Machine-learning estimates, not calculations

wurtzite BeO in No. 186, hafnium interstitial migration, q=+4 by ML-predicted DFT-r2SCAN => migration barrier 2.79 eV
GaN, complex of a substitutional iodine impurity at the nitrogen site and a substitutional sodium impurity at the gallium site by ML-DFT-HSE06 => Eb (positive means attraction) for neutral pair from neutral constituents 6.74 eV